Estimates from a network trained on simulations for real and hypothetical materials (not simulated directly).

When C$_{19}$H$_{21}$NO$_3$ (P1) is calculated with ML-HSE06, the predicted electronic band gap E$_g$ with SOC included is 4.61 eV.

We ran ML-r2SCAN on CaCu$_5$Al$_7$ (Imm2) and found that its predicted electronic band gap E$_g$ with SOC included is 0.00 eV.

We ran ML-r2SCAN+U on RaWF$_5$ (P2$_1$/c) and found that its predicted electronic band gap E$_g$ with SOC included is 3.30 eV.

We ran ML-r2SCAN on Sc$_2$TaIr$_9$ (P4/mmm) and found that its predicted electronic band gap E$_g$ with SOC included is 0.00 eV.

We ran ML-r2SCAN on Mg$_2$P$_3$I (C2/c) and found that its predicted electronic band gap E$_g$ with SOC included is 1.67 eV.

We ran ML-r2SCAN+U on La3MnO4 (P63) and found that its predicted electronic band gap E$_g$ with SOC included is 0.48 eV.

We ran ML-r2SCAN on Pt$_4$Ag$_4$Au$_5$ (I4/m) and found that its predicted electronic band gap E$_g$ with SOC included is 0.00 eV.

When Sb$_{24}$GaAs$_7$S$_{48}$ (Cm) is calculated with ML-HSE06, the predicted electronic band gap E$_g$ with SOC included is 1.86 eV.

We ran ML-r2SCAN on Sn$_3$SbAs$_4$ (P-3m1) and found that its predicted electronic band gap E$_g$ with SOC included is 0.00 eV.

When Nd2ZrSiS2O5 (C2/m) is calculated with ML-HSE06 (remark: 4f levels left out), the predicted electronic band gap E$_g$ with SOC included is 3.40 eV.

We ran ML-r2SCAN+rVV10 on KInGa$_2$Cl$_8$ (P-3m1) and found that its predicted electronic band gap E$_g$ with SOC included is 3.81 eV.

When Rb$_2$BePa$_2$S$_7$ (I4/mmm) is calculated with ML-HSE06, the predicted electronic band gap E$_g$ with SOC included is 1.88 eV.

When ZnSO$_4$ (I-4) is calculated with ML-HSE06, the predicted electronic band gap E$_g$ with SOC included is 6.81 eV.

We ran ML-r2SCAN on Ba3BiSn2O9 (P-3m1) and found that its predicted electronic band gap E$_g$ with SOC included is 0.00 eV.

When K$_2$MoF$_6$ (P-3m1) is calculated with ML-r2SCAN+U, the predicted electronic band gap E$_g$ with SOC included is 1.86 eV.

When LaMg$_7$VZn$_3$Rh$_4$ (R-3m) is calculated with ML-r2SCAN, the predicted electronic band gap E$_g$ with SOC included is 0.00 eV.

We ran ML-HSE06 on Al$_3$Se$_3$Br$_3$ (P2$_1$/c) and found that its predicted electronic band gap E$_g$ with SOC included is 4.35 eV.

We ran ML-r2SCAN on AlCo2Si3Ag3Pt15 (Pc) and found that its predicted electronic band gap E$_g$ with SOC included is 0.00 eV.

When Sc$_4$Cd$_{12}$As$_4$Se$_3$S$_9$ (Pc) is calculated with ML-HSE06, the predicted electronic band gap E$_g$ with SOC included is 1.79 eV.

When Au$_3$Si$_3$Ir (Cmcm) is calculated with ML-r2SCAN, the predicted electronic band gap E$_g$ with SOC included is 0.00 eV.

When Sr$_5$Sb$_3$Ir$_3$O$_{18}$ (Pca2$_1$) is calculated with ML-r2SCAN, the predicted electronic band gap E$_g$ with SOC included is 0.02 eV.

When Y$_2$Zn$_3$Sn$_3$Ge$_4$Sb$_6$N$_{18}$ (Pc) is calculated with ML-HSEsol, the predicted electronic band gap E$_g$ with SOC included is 1.55 eV.

We ran ML-r2SCAN+rVV10 on Fr$_2$Zn$_2$S$_3$ (C2/m) and found that its predicted electronic band gap E$_g$ with SOC included is 2.00 eV.

When Sr2PtN (P2221) is calculated with ML-r2SCAN+rVV10, the predicted electronic band gap E$_g$ with SOC included is 0.00 eV.

When Sc$_2$Ag (Cmcm) is calculated with ML-r2SCAN, the predicted electronic band gap E$_g$ with SOC included is 0.00 eV.

When YAgRhIn (F-43m) is calculated with ML-r2SCAN, the predicted electronic band gap E$_g$ with SOC included is 0.00 eV.

We ran ML-r2SCAN on BiMgReO6 (P312) and found that its predicted electronic band gap E$_g$ with SOC included is 0.88 eV.

When Rb$_2$TiMo$_3$O$_{12}$ (C2) is calculated with ML-r2SCAN, the predicted electronic band gap E$_g$ with SOC included is 3.56 eV.

When Tb2SSe2 (Immm) is calculated with ML-HSE06 (remark: 4f levels left out), the predicted electronic band gap E$_g$ with SOC included is 1.88 eV.

When Sn$_2$GeP$_4$PbO$_{16}$ (P1) is calculated with ML-r2SCAN+rVV10, the predicted electronic band gap E$_g$ with SOC included is 3.71 eV.

We ran ML-r2SCAN on Bi25GaO39 (P1) and found that its predicted electronic band gap E$_g$ with SOC included is 2.57 eV.

When orthorhombic BrCl3CsRe (Ama2, #40) is calculated with ML-HSE06, the predicted electronic band gap E$_g$ with SOC included is 2.02 eV.